Predictions of a model fitted to DFT for possibly hypothetical materials (not calculations).

ML-r2SCAN+rVV10 shifted to the HSE06 gap run on N6H12O (Pc, #7) finished: efficiency of an ideal solar cell 0.5 μm thick by direct absorption = 0.0 %
ML-r2SCAN+rVV10 shifted to the HSE06 gap run on AlCrPo3 (Pnma, #62) finished: efficiency of an ideal solar cell 0.5 μm thick by direct absorption = 19.2 %
ML-r2SCAN shifted to the HSE06 gap run on Ca9BHCN4Cl4 (P-1, #2) finished: efficiency of an ideal solar cell 0.5 μm thick by direct absorption = 4.4 %
ML-r2SCAN shifted to the HSE06 gap run on CdSb2O6 (P4_2/mnm, #136) finished: efficiency of an ideal solar cell 0.5 μm thick by direct absorption = 5.0 %
ML-r2SCAN shifted to the HSE06 gap run on Li2MnSe2S (C2/m) finished: efficiency of an ideal solar cell 0.5 μm thick by direct absorption = 16.7 %
ML-r2SCAN+rVV10 shifted to the HSE06 gap run on AuSe2O5 (C2/c, #15) finished: efficiency of an ideal solar cell 0.5 μm thick by direct absorption = 22.1 %
ML-r2SCAN shifted to the HSE06 gap run on Ca6SbP2N (P2_1/c, #14) finished: efficiency of an ideal solar cell 0.5 μm thick by direct absorption = 23.8 %
ML-r2SCAN shifted to the HSE06 gap run on Tl2PbCu(NO2)6 (Fmmm, #69) finished: efficiency of an ideal solar cell 0.5 μm thick by direct absorption = 11.7 %